| Crystal | Functional | Specific interfacial energy [J/m²] |
|---|---|---|
| TiRe–AlN (000-1) interface | ML-DFT-r2SCAN | 2.64 |
| Ni2In–CdS (0001) interface | ML-DFT-r2SCAN | 0.12 |